Surrogate-model predictions for real and hypothetical materials (not simulated directly):

With ML-r2SCAN+rVV10, we obtain for a film of NdScO<sub>3</sub> (001) on GaAs (110) (remark: this method failed a lab check) a work of separation of 1.50 J/m².
With ML-r2SCAN+rVV10, we obtain for a film of Hf (10-11) on Bi<sub>2</sub>Te<sub>2</sub>Se (0001) (remark: this method failed a lab check) a work of separation of 2.09 J/m².
With ML-r2SCAN+rVV10, we obtain for a film of HfTe<sub>2</sub> (0001) on BAs (110) (remark: this method failed a lab check) a work of separation of 0.24 J/m².
With ML-r2SCAN+rVV10, we obtain for Pa-3 SrN2O6(110) on R-3c InF3(10-14) (remark: this method failed a lab check) a work of separation of 0.92 J/m².
With ML-r2SCAN+rVV10, we obtain for a film of tetragonal HfO<sub>2</sub> (001) on Sr<sub>4</sub>As<sub>2</sub>O (001) (remark: this method failed a lab check) a work of separation of 0.99 J/m².
With ML-r2SCAN+rVV10, we obtain for a film of LaMg<sub>3</sub> (111) on Nb<sub>3</sub>Ge (100) (remark: this method failed a lab check) a work of separation of 2.67 J/m².
Calculations on Pm-3m ErMg(100) on R3m GeTe(11-20) with ML-r2SCAN+rVV10 (remark: this method failed a lab check) yield a work of separation of 2.96 J/m².
With ML-r2SCAN+rVV10, we obtain for P63/mmc PtSn(10-10) on I-42d CuAlSe2(103) (remark: this method failed a lab check) a work of separation of 1.03 J/m².
Calculations on a film of CrB<sub>4</sub> (101) on CaMg<sub>2</sub>Sb<sub>2</sub> (10-11) with ML-r2SCAN+rVV10 (remark: this method failed a lab check) yield a work of separation of 1.10 J/m².
With ML-r2SCAN+rVV10, we obtain for a film of La<sub>2</sub>Si<sub>2</sub>O<sub>7</sub> (011) on LaN (100) (remark: this method failed a lab check) a work of separation of 1.04 J/m².
Calculations on a film of La<sub>2</sub>Si<sub>2</sub>O<sub>7</sub> (001) on LaZn (100) with ML-r2SCAN+rVV10 (remark: this method failed a lab check) yield a work of separation of 1.53 J/m².
With ML-r2SCAN+rVV10, we obtain for a film of HfS<sub>3</sub> (001) on BeSe (110) (remark: this method failed a lab check) a work of separation of 0.23 J/m².